Surrogate-model predictions

Task: estimate the surrogate HSE06 result for an O_Si substitution beside hafnium substituting for silicon in α-quartz SiO2 (remark: shallow levels aren't counted).
Answer: -1/-2 transition level relative to the CBM (downward) 2.59 eV

Q: What does surrogate HSE06 give for interstitial Fe and Ti occupying one Si site on neighbouring sites in 4H-SiC (remark: shallow levels aren't counted)?
A: The transition level below conduction band (0/-1) is 0.22 eV.

Q: What does ML-estimated HSE06 give for As in place of one Si atom paired with a N_Si substitution in zinc-blende SiGe (F-43m) (an ordered alloy) (remark: shallow levels aren't counted)?
A: The energy of the +2/+1 transition above the valence band top is 0.06 eV.

Q: What does ML-estimated HSE06 give for a nearest-neighbor pair of substitutional W on the Hf sublattice and P on the Hf site in polar orthorhombic HfO2?
A: The complex binding energy, P_Hf(-1) + W_Hf(0) → P_Hf–W_Hf(-1) is 0.3 eV.

Task: estimate the estimated HSE06 result for Si on the O site paired with interstitial Li in rutile GeO2 (P42/mnm).
Answer: binding energy of the pair in charge state 0 0.64 eV

Q: What does ML-HSE06 give for a complex of a single Na atom replacing Zn and Te occupying one O site at nearest-neighbour separation in B4 ZnO (remark: shallow levels aren't counted)?
A: The transition level for +1/0 relative to the VBM is 1.01 eV.

Task: estimate the surrogate HSE06 result for interstitially diffusing Pd in the +2 charge state in YF3 (orthorhombic).
Answer: activation energy for migration 1.7 eV

Task: estimate the ML-HSE06 result for P on Si's site next to interstitial H in silicon.
Answer: binding energy for P_Si(+1) + H_i(+1) → P_Si–H_i(+2) -0.48 eV

Q: What does surrogate HSE06 give for La on Hf's site next to interstitial K in HfZrO4 (Pc) (an ordered alloy)?
A: The binding energy, neutral complex from neutral partners is 4.95 eV.

Task: estimate the estimated HSE06 result for a Cl_O substitution next to Lu replacing a Zr atom in monoclinic ZrO2.
Answer: binding energy in the neutral charge state 4.84 eV

Q: What does estimated HSE06 give for a complex of Sc substituting for Al and Y at an Al site in 2H-AlN?
A: The binding energy (positive if they attract) (Fermi level at mid-gap) is -0.06 eV.

Task: estimate the ML-estimated HSE06 result for the Cu_i-O_i complex in bulk hexagonal BN.
Answer: binding energy of the pair in charge state 0 2.87 eV